Learned estimates of DFT results for real and hypothetical materials

When trigonal BaBe3SnGeTe6 (P-3m1) (for T = 300 K) is calculated with ML-r²SCAN, the heat-carrier mean free path (median) is 12 nm.
When rhombohedral Sr6ScIr(BO3)6 (R-3) (for T = 300 K) is calculated with ML-r²SCAN, the heat-carrier mean free path (median) is 23 nm.
We ran ML-r2SCAN+rVV10 on Zn4Co3B3Te2Se11 (C2/m) (at 300 K) and found that its heat-carrier mean free path (median) is 86 nm.
We ran ML-r²SCAN on rhombohedral Mg2Sc3CrS8 (R-3m) (for T = 300 K) and found that its heat-carrier mean free path (median) is 125 nm.
We ran ML-r²SCAN on triclinic NaFeB2O5 (P-1) (for T = 300 K) and found that its heat-carrier mean free path (median) is 15 nm.
We ran ML-r²SCAN on orthorhombic Sr3PN (Pnma) (for T = 300 K) and found that its heat-carrier mean free path (median) is 10 nm.
When NiIn2O4 (Fd-3m) (at 300 K) is calculated with ML-r²SCAN, the heat-carrier mean free path (median) is 171 nm.
We ran ML-r2SCAN+rVV10 on cubic CsPaSe3 (Pm-3m) (for T = 300 K) and found that its heat-carrier mean free path (median) is 5 nm.